Estimated by a model fitted to DFT

## film of MgGeP2(001) on CoAsS(010)
ML-estimated r2SCAN+rVV10 results
work of interfacial separation: 1.27 J/m2

## Hf(0001) in contact with Y2SiO5(001)
ML-estimated r2SCAN+rVV10 results
remark: this method failed a lab check: a work of adhesion's change between two substrates
work of separation (WoS): 1.8 J/m2

## film of Cu3TaSe4(100) on cubic C(100)
ML-estimated r2SCAN+rVV10 results
work of interfacial separation: 1.25 J/m2

## Fm-3m Au(110) on Pm-3m TmIn3(110)
ML-estimated r2SCAN+rVV10 results
work of interfacial separation: 2.62 J/m2